Machine-learning estimates, not calculations

crystal	symmetry	system	method	remark	result
α-quartz SiO2	-	nearest-neighbor pair of Zn in place of one Si atom and an As atom occupying an O site	ML-estimated HSE06	-	energy lowering upon pairing, As_O(+2) + Zn_Si(0) → As_O–Zn_Si(+2) 6.4 eV
baddeleyite (ZrO2)	-	La on Zr's site next to Te on O's site	ML-estimated HSE06	-	binding energy (positive if they attract) (La_Zr(-1) + Te_O(0) → La_Zr–Te_O(-1)) 0.53 eV
alpha-Al2O3	R-3c	As replacing an Al atom next to a vacant O site	estimated HSE06	-	binding energy associated with As_Al(+2) + v_O(+2) → As_Al–v_O(+4) -1.57 eV
diamond cubic Si	Fd-3m	Cl on Si's site next to interstitial Na	estimated HSE06	-	pair binding energy (Cl_Si(+1) + Na_i(+1) → Cl_Si–Na_i(+2)) 0.31 eV
polar orthorhombic HfO2	-	nearest-neighbor pair of interstitial Mn and a K interstitial	surrogate HSE06	-	Fermi-level-dependent binding energy at mid-gap 0.03 eV
bixbyite In2O3	Ia-3	1NN complex of Mo occupying one In site with the La-on-In substitution	ML-HSE06	-	pair binding energy at total charge +2 0.17 eV
Hf0.5Zr0.5O2 in hafnia's polar orthorhombic form, with Hf and Zr in alternate (001) planes	-	complex of a La_Zr substitution and Lu replacing a Hf atom	ML-HSE06	-	pair binding energy for a Fermi level at mid-gap -0.12 eV
4H-SiC	-	Fe_C-Cu_i complex	ML-estimated HSE06	shallow levels aren't counted	E(+3/+2) − E_VBM 0.19 eV
β-Ga2O3	-	-3 state of Sb_Ga–V_Ga pair	estimated HSE06	-	migration barrier 2.61 eV
zincite (ZnO)	-	substitutional Se on the O sublattice next to the O vacancy	estimated HSE06	shallow levels aren't counted	transition level above valence band (+2/0) 1.63 eV
wurtzite GaN	P63mc	interstitial Be paired with an extra, interstitial Cu atom	ML-estimated HSE06	shallow levels aren't counted	transition level above valence band (+3/+1) 1.9 eV